ML-r2SCAN+rVV10 predicts that the Li(110)/ZrO2(110) (polar orthorhombic hafnia type) interface (remark: this method failed a lab check) has an ideal work of separation of 1.64 J/m².